# Estimates from a network trained on simulations for possibly hypothetical materials

crystal  symmetry  case  method  lattice thermal conductivity without isotope scattering [W m-1 K-1]
monoclinic Na2LiCu(CO3)(PO4)  P21/m  T/K = 300  ML-r2SCAN+U+rVV10  1.70
Ba3GeTe5  Pnma  at 300 K  ML-r2SCAN+rVV10  0.46